ML estimates for known or invented materials (not first-principles results)

When CdGaScSiAs4 (Pc) is calculated with ML-r²SCANh, the static k value is 13.
When AlP/Al0.5625Ga0.4375P on GaAs0.25P0.75(110) is calculated with ML-HSE06 with spin–orbit coupling (remark: this method failed a lab check), the CBO (second layer relative to the first layer) is 0.3 eV.
When amorphous La64As36 oxide is calculated with an ML model of a learned potential, the ρ is 5.4 g/cc.
We ran ML-r²SCAN+U and HSE06 on YTiNbO6 (Pna21) and found that its high-frequency dielectric constant ε_∞ is 4.9.
We ran ML-r²SCAN with HSE06 band edges on indium on the zinc site (In_Zn) in Ca3Cu2Zn2As4 (P-3m1) (in the growth that favours it most) (remark: further charges may be stable) and found that its midgap formation energy is 0.9 eV.
When V6ZrCu (Cmmm) is calculated with ML-r2SCAN, the formation enthalpy is 0.1 eV/atom.
We ran ML-r2SCAN on a neutral missing selenium atom (v_Se) in LaOSe (Cmce) (Se-rich) and found that its defect formation energy is 0.5 eV.
When the (01-1) Sr6Mg2Si9Ge3O32 surface (P-1) (from the bulk band edges) is calculated with ML-HSE06, the valence band maximum below the vacuum level is 8.0 eV.